Machine-learning estimates, not calculations

{"formula": "Fm-3m LaS(100) on C2/m Y2Si2O7(110)", "xc": "surrogate r2SCAN+rVV10", "remark": "this method failed a lab check: work of separation", "ideal work of separation [J m⁻²]": 0.84}
{"formula": "Pm-3m YPt3(100) with a Pm-3m VRh3(110) overlayer", "xc": "surrogate r2SCAN+rVV10", "ideal work of separation [J m⁻²]": 4.99}
{"formula": "Pm-3m YPd3(110) with a Pm-3m Pd3Sn(100) overlayer", "xc": "surrogate r2SCAN+rVV10", "ideal work of separation [J m⁻²]": 3.11}
{"formula": "P4_2/mnm GeO2(100) with an I4/mmm Sr2TiO4(001) overlayer", "xc": "surrogate r2SCAN+rVV10", "ideal work of separation [J m⁻²]": 0.55}
{"formula": "P-3m1 SrMg2Bi2(0001) with a Pm-3m TbMg(110) overlayer", "xc": "surrogate r2SCAN+rVV10", "remark": "this method failed a lab check: work of separation", "ideal work of separation [J m⁻²]": 1.14}
{"formula": "Pm-3m YPd3(110) with a P-6m2 MoP(10-11) overlayer", "xc": "surrogate r2SCAN+rVV10", "ideal work of separation [J m⁻²]": 3.51}
{"formula": "Pm-3m VRh3(111) with a Cmcm ScGe(010) overlayer", "xc": "surrogate r2SCAN+rVV10", "ideal work of separation [J m⁻²]": 3.35}
{"formula": "Pnma NiGe(001) with a Pm-3m TbMg(100) overlayer", "xc": "surrogate r2SCAN+rVV10", "ideal work of separation [J m⁻²]": 3.14}
{"formula": "I-42d CdSnP2(101) with an I4/mcm Co2B(211) overlayer", "xc": "surrogate r2SCAN+rVV10", "remark": "this method failed a lab check: work of separation", "ideal work of separation [J m⁻²]": 2.25}
{"formula": "Pm-3m ScAl3(110) on R-3m BaTiF6(01-12)", "xc": "surrogate r2SCAN+rVV10", "remark": "this method failed a lab check: work of separation", "ideal work of separation [J m⁻²]": 0.94}
{"formula": "Pnma Ni2Si(100) with a Fm-3m Ir(110) overlayer", "xc": "surrogate r2SCAN+rVV10", "ideal work of separation [J m⁻²]": 5.35}
{"formula": "P63/mmc Zn(10-10) on Pm-3n W(110)", "xc": "surrogate r2SCAN+rVV10", "ideal work of separation [J m⁻²]": 3.7}
{"formula": "I-4 Cu2ZnSnS4(100) with an I4/mcm Cr5B3(101) overlayer", "xc": "surrogate r2SCAN+rVV10", "remark": "this method failed a lab check: work of separation", "ideal work of separation [J m⁻²]": 2.91}
{"formula": "Cmcm TiSi2(010) with an I4/m Ti5Te4(110) overlayer", "xc": "surrogate r2SCAN+rVV10", "ideal work of separation [J m⁻²]": 1.98}
{"formula": "I4_1/amd LuVO4(100) with a P-3m1 Hf2N2S(0001) overlayer", "xc": "surrogate r2SCAN+rVV10", "ideal work of separation [J m⁻²]": 1.02}
{"formula": "I4_1/amd HfSiO4(101) with an I4/mcm Mo2B(101) overlayer", "xc": "surrogate r2SCAN+rVV10", "remark": "this method failed a lab check: work of separation", "ideal work of separation [J m⁻²]": 2}